Estimates, from a fitted model

Table. ML-estimated fundamental gap [electron volts].
CuHgSeI 1.72
CdEuS₄Sn 2.22
CdTe₀.₈₈S₀.₁₂ 1.44
V₂Cu₄S₁₁ 1.16
ZrAs₂Te₁.₂Se₄.₈ 0.93
MgZrO0.19Se2.81 1.68
Rb₀.₀₉Cs₀.₉₁PbI₃ 1.85
KNa3O6S2 5.95
Ag₁.₉₃Zn₀.₉₈Ge₀.₈₂₄Si₀.₂₀₆S₄ 2.63
Ca2In2O5 3.61
ZnAgAs 0.43
CeNO 1.90
Tl₂GeHgS₄ 2.11
In₀.₂Ga₀.₈AgTe₂ 1.22
K₃Nb₂GeS₁₁ 2.07
Cu₂ZnSn₀.₈₄Si₀.₁₆Se₄ 1.12